Within ML-r2SCAN+rVV10, AgAuK2S2 (C2/m) is found to have a formation energy of -0.8 eV/atom.
As4Hf3N4Ta3 (P1) was studied in ML-r²SCAN, where its formation energy equals -1.2 eV/atom.
HgInO7P2 (C2/c) was studied in ML-r²SCAN, where its formation energy equals -2.0 eV/atom.
Within ML-revTPSS, Hf2TiAl (Fm-3m) is found to have a formation energy of -0.1 eV/atom.
Ge7Hg8O40Pt8Si (C2/c) was studied in ML-r²SCAN, where its formation energy equals -1.1 eV/atom.
Within ML-r2SCAN+rVV10, CuPtS2 (P-4m2) is found to have a formation energy of -0.3 eV/atom.
Nd3PS3 (R3c) was studied in ML-rev-vdW-DF2, where its formation energy equals -2.1 eV/atom.
ZnGeSiO5 (R3m) was studied in ML-r²SCAN, where its formation energy equals -2.1 eV/atom.
AsCs2LiMgSe (P2_1/m) was studied in ML-r2SCAN+rVV10, where its formation energy equals -1.1 eV/atom.
Within ML-MS2, Ce2Tc (Pnma) is found to have a formation energy of -0.1 eV/atom.
CoOs3Si4 (R3) was studied in ML-r²SCAN, where its formation energy equals -0.4 eV/atom.
Within ML-r²SCAN, La2MgP2 (P4/mbm) is found to have a formation energy of -1.3 eV/atom.
Within ML-r²SCAN, CoNi14Pt4Pb2 (P6mm) is found to have a formation energy of 0.0 eV/atom.
Sr3O(CO4) (I4/mcm) was studied in ML-r²SCAN, where its formation energy equals -2.7 eV/atom.
Fe3Ge8Mn (R3m) was studied in ML-r²SCAN, where its formation energy equals 0.1 eV/atom.
Ga12Nb2Pd3Zr2 (P4/mmm) was studied in ML-r²SCAN, where its formation energy equals -0.5 eV/atom.